Approximate values: calculated results with some random noise added.

In approximate r2SCAN, the site energy w.r.t. the main interface site (substitutional, bulk-like Si) associated with Si0.5Ge0.5 on (001) Si with As substitution for either Ge or Si at the interface (incorporated dose: 1.69x10^14 at/cm2) (remark: the alloy is an ordered stand-in) is about 0.0 eV.
As for Ba3Au/amorphous HfO2 (remark: a learned potential made the glass), the unrelaxed W_ad with approximate r2SCAN comes out at about 2.4 J/m^2.
The approximate r2SCAN+rVV10 with HSE06 band edges prediction for the conduction band offset of PbTiO3 with respect to Bi2Te3 of Pm-3m PbTiO3(110) on R-3m Bi2Te3(0001) is 1.6 eV.
In the approximate r2SCAN (VASP, relaxed) description of the gallium dopant replacing silicon at site 1 of atomic plane 3 (coordinated by 4 Si) at the interface between silicon and amorphous Ti0.50Si0.50, sample 2, the ΔE_seg (bulk reference) is about -1.3 eV.
System: As on Si's site next to Mg on Si's site in 4H-SiC (P63mc); functional: approximate HSE06; association energy (neutral defects, > 0 is attractive): 2.83 eV.
In the approximate r2SCAN description of Ag3In on amorphous SiO2 (remark: a learned potential made the glass), the unrelaxed W_ad is 0.38 J/m^2.
